Estimated by a model fitted to DFT

Within ML-r²SCAN+rVV10, Pm-3m RuAl(110) on I-42d CdSnP2(110) (remark: this method failed a lab check: work of separation) is found to have a work of interfacial separation of 2.51 J m-2. Fm-3m Ir2P(110) on Fm-3m LaSe(100) was studied in ML-r²SCAN+rVV10, where its work of interfacial separation equals 2.33 J m-2. Rb2Se(111) [Fm-3m] grown on YScO3(110) [Pnma] was studied in ML-r²SCAN+rVV10, where its work of interfacial separation equals 0.82 J m-2. Within ML-r²SCAN+rVV10, Fm-3m TaC(100) on R-3m Bi4Te3(01-15) (remark: this method failed a lab check: work of separation) is found to have a work of interfacial separation of 1 J m-2. I4/mcm Ni2B(101) on P42/mnm RuO2(110) was studied in ML-r²SCAN+rVV10, where its work of interfacial separation equals 2.57 J m-2. Within ML-r²SCAN+rVV10, Ni(111) [Fm-3m] grown on AlP(111)A [F-43m] (remark: this method failed a lab check: work of separation) is found to have a work of interfacial separation of 2.93 J m-2. the interface between Be(0001) and MoSi2(101) was studied in ML-r²SCAN+rVV10 (remark: this method has passed no lab check, and failed one on pairs that react), where its work of separation (WoS) equals 2.91 J m-2. Within ML-r²SCAN+rVV10, Fe3C(010) [Pnma] grown on Ti2GaN(0001) [P63/mmc] is found to have a work of interfacial separation of 4.92 J m-2. IrO2(100) [P42/mnm] grown on YBO3(100) [Cmcm] was studied in ML-r²SCAN+rVV10 (remark: this method failed a lab check: work of separation), where its work of interfacial separation equals 1.59 J m-2. Ti5Si3(10-10) [P63/mcm] grown on YPt2(100) [Fd-3m] was studied in ML-r²SCAN+rVV10, where its work of interfacial separation equals 3.58 J m-2. B13C2(01-15) [R-3m] grown on ThOTe(001) [P4/nmm] was studied in ML-r²SCAN+rVV10 (remark: this method failed a lab check: work of separation), where its work of interfacial separation equals 0.99 J m-2. Within ML-r²SCAN+rVV10, Im-3m Nb(110) on P-3m1 Mg3Sb2(0001) (remark: this method failed a lab check: work of separation) is found to have a work of interfacial separation of 2.19 J m-2. NbN(10-10) [P-6m2] grown on PbF4(001) [I4/mmm] was studied in ML-r²SCAN+rVV10 (remark: this method failed a lab check: work of separation), where its work of interfacial separation equals 2.27 J m-2. Within ML-r²SCAN+rVV10, Pm-3n Nb3Sn(111) on P-3m1 MgBr2(0001) (remark: this method failed a lab check: work of separation) is found to have a work of interfacial separation of 0.44 J m-2. Within ML-r²SCAN+rVV10, Ta2C(0001) [P-3m1] grown on ScS(100) [Fm-3m] is found to have a work of interfacial separation of 2.37 J m-2. LaCd(111) [Pm-3m] grown on MgBr2(0001) [P-3m1] was studied in ML-r²SCAN+rVV10 (remark: this method failed a lab check: work of separation), where its work of interfacial separation equals 0.44 J m-2. Within ML-r²SCAN+rVV10, Cmcm ZrSi(010) on I4/mmm HfH2(112) is found to have a work of interfacial separation of 2.34 J m-2. Fd-3m Ge(110) on Fm-3m BaO(100) was studied in ML-r²SCAN+rVV10, where its work of interfacial separation equals 0.75 J m-2. Within ML-r²SCAN+rVV10, CrB(010) [Cmcm] grown on LaSn3(100) [Pm-3m] is found to have a work of interfacial separation of 3.22 J m-2. MgCO3(10-14) [R-3c] grown on Na2HgO2(001) [I4/mmm] was studied in ML-r²SCAN+rVV10, where its work of interfacial separation equals 0.31 J m-2. Within ML-r²SCAN+rVV10, Cu3Sn(001) [Pmmn] grown on TiO2(100) [P42/mnm] (remark: this method failed a lab check: work of separation) is found to have a work of interfacial separation of 0.43 J m-2. Within ML-r²SCAN+rVV10, P-3m1 TiTe2(0001) on C2/m AlNbO4(20-1) (remark: this method failed a lab check: work of separation) is found to have a work of interfacial separation of 0.22 J m-2. Within ML-r²SCAN+rVV10, the interface between Ta(110) and LiTaO3(11−20) (remark: this method failed a lab check: a work of adhesion's change between two substrates) is found to have a work of separation (WoS) of 2.62 J m-2. the interface between Ru(0001) and Mo2C(111) was studied in ML-r²SCAN+rVV10 (remark: this method has passed no lab check, and failed one on pairs that react), where its work of separation (WoS) equals 4.28 J m-2. Fe(110) [Im-3m] grown on C(0001) [P63/mmc] was studied in ML-r²SCAN+rVV10, where its work of interfacial separation equals 0.81 J m-2. Within ML-r²SCAN+rVV10, P6/mmm SrAg5(0001) on Fm-3m Co2MnGe(110) is found to have a work of interfacial separation of 2.37 J m-2. Im-3m Mo(110) on I4/mmm BaO2(001) was studied in ML-r²SCAN+rVV10 (remark: this method failed a lab check: work of separation), where its work of interfacial separation equals 4.64 J m-2. Within ML-r²SCAN+rVV10, Y2C(10-14) [R-3m] grown on ScN(100) [Fm-3m] (remark: this method failed a lab check: work of separation) is found to have a work of interfacial separation of 1.49 J m-2. Within ML-r²SCAN+rVV10, Mg(10-10) [P63/mmc] grown on NdGaO3(110) [Pnma] (remark: this method failed a lab check: work of separation) is found to have a work of interfacial separation of 1.52 J m-2. Within ML-r²SCAN+rVV10, MoTe2(0001) [P63/mmc] grown on Sb2Te2Se(0001) [R-3m] is found to have a work of interfacial separation of 0.26 J m-2. Within ML-r²SCAN+rVV10, Ru(10-10) [P63/mmc] grown on SrCN2(11-20) [R-3m] (remark: this method failed a lab check: work of separation) is found to have a work of interfacial separation of 1.25 J m-2. Ni3Si(110) [Pm-3m] grown on PdTe(10-10) [P63/mmc] was studied in ML-r²SCAN+rVV10, where its work of interfacial separation equals 2.7 J m-2.